Properties predicted by machine learning for possibly hypothetical materials (not calculations)

[ML-DFT (r2SCAN)] W3Ag/a-Al2O3 (remark: a learned potential made the glass): unrelaxed work of separation = 1.25 J m-2
[ML-DFT (r2SCAN)] Ca2Ti3Ag9 [C222]: modulus of elasticity in shear = 31.1 GPa